At the ML-r²SCAN+rVV10 level, monolayer platinum diselenide in contact with gold (111) shows a unrelaxed work of separation of 0.80 J/m².
At the ML-r²SCAN+rVV10 level, monolayer hafnium diselenide in contact with zirconium silicon sulfide shows a unrelaxed work of separation of 0.27 J/m².
At the ML-r²SCAN+rVV10 level, monolayer palladium diselenide in contact with nickel disilicide (111) shows a unrelaxed work of separation of 1.84 J/m².
According to ML-r²SCAN+rVV10, monolayer h-BN on Co(0001) has a unrelaxed work of separation of 0.86 J/m².
At the ML-r²SCAN+rVV10 level, monolayer MoTe2 on CoSi2(111) shows a unrelaxed work of separation of 0.42 J/m².
According to ML-r²SCAN+rVV10, monolayer germanium selenide in contact with zirconium carbide (100) has a unrelaxed work of separation of 1.03 J/m².
According to ML-r²SCAN+rVV10, monolayer gallium selenide in contact with gold (111) has a unrelaxed work of separation of 0.50 J/m².
At the ML-r²SCAN+rVV10 level, monolayer platinum disulfide in contact with hafnium ditelluride shows a unrelaxed work of separation of 0.24 J/m².
At the ML-r²SCAN+rVV10 level, monolayer SnS2 on VN(100) shows a unrelaxed work of separation of 0.86 J/m².
At the ML-r²SCAN+rVV10 level, monolayer α-In2Se3 (tetrahedral indium down) in contact with vanadium disulfide shows a unrelaxed work of separation of 0.25 J/m².
At the ML-r²SCAN+rVV10 level, monolayer MoSSe (S side down) on NbS2 shows a unrelaxed work of separation of 0.34 J/m².
According to ML-r²SCAN+rVV10, monolayer titanium trisulfide in contact with zirconium silicon selenide has a unrelaxed work of separation of 0.31 J/m².
According to ML-r²SCAN+rVV10, monolayer bismuth oxyiodide in contact with hafnium (10-10) has a unrelaxed work of separation of 1.11 J/m².
According to ML-r²SCAN+rVV10, monolayer PdS2 on ZrSiSe has a unrelaxed work of separation of 0.28 J/m².
According to ML-r²SCAN+rVV10, monolayer molybdenum diselenide in contact with palladium ditelluride has a unrelaxed work of separation of 0.29 J/m².
At the ML-r²SCAN+rVV10 level, monolayer bismuth oxybromide in contact with hafnium (10-10) shows a unrelaxed work of separation of 1.06 J/m².
At the ML-r²SCAN+rVV10 level, monolayer molybdenum ditelluride in contact with vanadium disulfide shows a unrelaxed work of separation of 0.35 J/m².
According to ML-r²SCAN+rVV10, monolayer platinum disulfide in contact with rhodium ditelluride has a unrelaxed work of separation of 0.34 J/m².
At the ML-r²SCAN+rVV10 level, monolayer arsenene in contact with hafnium (0001) shows a unrelaxed work of separation of 3.54 J/m².
According to ML-r²SCAN+rVV10, monolayer titanium trisulfide in contact with rhodium (100) has a unrelaxed work of separation of 3.23 J/m².
At the ML-r²SCAN+rVV10 level, monolayer platinum disulfide in contact with CuZn (110) shows a unrelaxed work of separation of 0.99 J/m².
At the ML-r²SCAN+rVV10 level, monolayer tungsten diselenide in contact with zirconium silicon telluride shows a unrelaxed work of separation of 0.28 J/m².
At the ML-r²SCAN+rVV10 level, monolayer germanium monosulfide in contact with zinc (0001) shows a unrelaxed work of separation of 0.54 J/m².
At the ML-r²SCAN+rVV10 level, monolayer bismuth oxychloride in contact with nickel monoaluminide (110) shows a unrelaxed work of separation of 0.25 J/m².
At the ML-r²SCAN+rVV10 level, monolayer gallium(II) sulfide in contact with ruthenium aluminide (110) shows a unrelaxed work of separation of 1.20 J/m².
At the ML-r²SCAN+rVV10 level, monolayer tungsten disulfide in contact with indium (101) shows a unrelaxed work of separation of 0.40 J/m².
At the ML-r²SCAN+rVV10 level, monolayer Bi2Te3 on Tl(10-10) shows a unrelaxed work of separation of 0.45 J/m².
At the ML-r²SCAN+rVV10 level, monolayer antimony telluride in contact with lead (111) shows a unrelaxed work of separation of 0.45 J/m².
According to ML-r²SCAN+rVV10, monolayer MoSSe (S side down) in contact with zirconium silicon sulfide has a unrelaxed work of separation of 0.31 J/m².
At the ML-r²SCAN+rVV10 level, monolayer MoSi2N4 on PtTe shows a unrelaxed work of separation of 0.30 J/m².
At the ML-r²SCAN+rVV10 level, monolayer GaSe on Td-WTe2 shows a unrelaxed work of separation of 0.23 J/m².